Surrogate-model predictions

Pt on C's site next to interstitial Na in 3C-SiC (F-43m) was studied in ML-estimated HSE06, where its binding energy (positive if they attract) (Pt_C(0) + Na_i(+1) → Pt_C–Na_i(+1)) equals 0.53 eV. Within ML-HSE06, a defect pair of H at an interstitial site and a Ti dopant on a Hf site (H_i–Ti_Hf) in monoclinic hafnia (#14) (remark: shallow levels aren't counted) is found to have a transition level below conduction band (0/-2) of 1.3 eV.